Values estimated by a neural network for possibly hypothetical materials.

crystal & method & remark & electron barrier [eV] \\
\hline
α-FeSi2 on 6H-SiC(0001) & ML-r2SCAN with HSE06 band edges & this method failed a lab check & 0.9 \\